Approximate values from a learned model:

the Ge<sub>0.0625</sub>Si<sub>0.9375</sub>/Al<sub>0.75</sub>In<sub>0.25</sub>As heterojunction, (001) orientation, at the in-plane lattice constant of InP was studied in ML-HSE06 + SOC (remark: this method failed a lab check), where its hole barrier from the first layer into the second equals 0.42 eV.